Surrogate-model predictions.

When rhombohedral Au2TeBr6 (R-3) is calculated with ML-r2SCAN+rVV10, the ΔEf is -0.23 eV/atom.
We ran ML-r2SCAN+rVV10 with HSE06 band edges on a C(100) (Fd-3m)/ZnGeN2(010) (Pna21) junction and found that its valence band offset (C relative to ZnGeN2) is 1.48 eV.
When monoclinic Mg2La3SbO9 (P21/c) is calculated with ML-r2SCAN+U (remark: without LO-TO splitting), the maximum zone-center phonon frequency (no LO-TO splitting) is 715 cm-1.
When trigonal Au3BiIn2Ce3 (P3) is calculated with ML-DFT (r2SCAN), the shear modulus of elasticity is 29.9 GPa.
We ran ML-hybrid DFT (HSE06) on monoclinic InY2CsSe4 (Pm) and found that its estimated energy gap is 1.74 eV.
When monoclinic Sc3Hf5Ge13As (P21/m) is calculated with ML-DFT (r2SCAN), the bulk elastic modulus is 110 GPa.
We ran ML-r2SCAN with HSE06 band edges on an Al-for-Zn substitution in stannite InZn2CuSe4 (remark: further charges may be stable) and found that its charge-state transition level (0/+) referenced to the VBM is 1.43 eV.
When amorphous V0.6Ho0.4O2.1 on monolayer MoSe2 is calculated with ML-r2SCAN with hybrid band edges (remark: a learned potential made the glass; this method failed a lab check; 4f levels left out), the electron barrier height is 0.55 eV.